# Approximate values from a learned model for materials that may not exist

BaNi2Cu2 [P4/nmm]
functional: ML-DFT-r2SCAN
T_lum (film thickness 10 nm): 29.8 %

Zr2Ni2In [Cmmm]
functional: ML-DFT-r2SCAN
elastic modulus c11: 189 GPa

Sr4Ca2Si3O12 [Cm], temperature: 300 K
functional: ML-DFT-r2SCAN
isochoric heat capacity Cv: 2.21 MJ/(m³ K)

ordered Mg0.8Zn0.2Te [I-4m2]
functional: ML-DFT-r2SCAN
effective mass of the hole polaron: 1.03 m_e

W5Mo4Cr [P4/mmm]
functional: ML-DFT-r2SCAN
cohesive energy including spin-orbit coupling: 6.36 eV per atom

CuGa2O(SeO3)3 [Pmna]
functional: ML-DFT-r2SCAN
wavenumber of the most intense infrared band: 648 1/cm

K2TcI5Cl [I4mm]
functional: ML-r2SCAN+rVV10
electron effective mass along [001]: 2.32 m_e

Cs5TlBr4 [I4/mmm]
functional: ML-r2SCAN+rVV10
ab-plane hole mass: 0.43 m_e